Output of a DFT surrogate for possibly hypothetical materials (not simulated directly).

- rhombohedral Ba9Ga12Ir2Ru4 (R3): ML-r2SCAN meta-GGA room-temperature resistivity 154 uOhm cm
- TaCo2B2 (I4/mmm): ML-r2SCAN meta-GGA intraband plasma frequency 5.54 eV
- AlSb, absolute temperature 300 K: ML-r2SCAN+rVV10 κL (isotopically pure) 61 W/(m K)
- RuAl(110)/Nb2O5(110) interface: ML-r2SCAN+rVV10 with HSE06 band edges n-SBH 0.85 eV
- VPd2/InGaAs2(110) metal-semiconductor junction: ML-r2SCAN with HSE06 band edges (remark: this method failed a lab check) n-SBH -0.03 eV
- cubic La4LuTe3 (Pm-3m), (100) slab: ML-RPBE DFT (RPBE) adsorption energy for H* -0.52 eV
- tetragonal InAg10Sb3S14 (I-42m): ML-r2SCAN meta-GGA conduction-band effective mass 0.174 mₑ
- BiCu3Sc2S6 (R3): ML-r2SCAN meta-GGA ΔEf -1.07 eV per atom
- BaMg2As2 (P-3m1), (10-11) surface, from the bulk band edges: ML-r2SCAN+rVV10 IP 3.77 eV
- ScGa2/CdZnTe2(110) metal-semiconductor junction: ML-r2SCAN meta-GGA γ_int 0.41 J/m²
- cubic Rb6Sc2MnTe3Se16 (Fd-3m): ML-r2SCAN meta-GGA static k value 18.6
- film of amorphous Sr0.8Y0.2O1.1 on GaN: ML-r2SCAN with hybrid band edges (remark: a learned potential made the glass; this method failed a lab check) CBO (barrier for electrons) 1.14 eV
- tetragonal CoSc2Zn (P4/mmm): ML-r2SCAN meta-GGA estimated VBM–CBM gap 0.00 eV
- rhombohedral MnWF6 (R-3): ML-r2SCAN+U valence-band hole effective mass 10.4 mₑ
- triclinic Ni3GeO5 (P-1), (110) slab: ML-r2SCAN+U γ_surf 1.22 J/m²
- hexagonal Y5Sn4 (P63/mcm): ML-r2SCAN meta-GGA estimated VBM–CBM gap 0.00 eV
- rhombohedral As(0001) on orthorhombic InS(100): ML-r2SCAN+rVV10 with HSE06 band edges (remark: this method failed a lab check) n-SBH -0.12 eV
- orthorhombic Sc2Si2P4H10Os3 (Cmm2): ML-r2SCAN meta-GGA bulk modulus B0 87 GPa
- amorphous Ge7As37Te48S8 (at.%): an ML model of a learned potential mass density ρm 5.03 g/cc
- Na2CdGeO4 (Pc): ML-r2SCAN meta-GGA high-frequency dielectric constant ε∞ (r2SCAN) 2.97
- rhombohedral LiAsF6 (R-3), substitutional carbon impurity at the arsenic site: ML-HSE06 hybrid DFT (remark: further charges may be stable) (0/1-) acceptor level above the valence band 2.99 eV
- hexagonal GaB2 (P6/mmm): ML-r2SCAN+rVV10 bulk modulus B0 167 GPa
- BaZrxTi1−xO3 (x = 0.75)/SrxPb1−xSnO3 (x = 0.5) heterojunction, (001) orientation, at the in-plane lattice constant of NdScO3: an ML model of a dielectric-dependent hybrid with spin–orbit coupling (remark: this method failed a lab check) valence band offset of BaZr0.75Ti0.25O3 with respect to Sr0.5Pb0.5SnO3 -0.69 eV
- tetragonal LaZrTaS6 (P42nm): ML-r2SCAN meta-GGA conduction-band effective mass 0.80 mₑ